Approximate values from a learned model (not first-principles results).

| Compound | Symmetry | Functional | Result |
|---|---|---|---|
| Cs2VF4 | Cmce | ML-r2SCAN and HSE06 | lattice contribution to the permittivity ε_latt 3.90 |
| C10H8I3N2Sb | No. 2 | ML-r2SCAN+rVV10 | V/N 14.8 A^3/atom |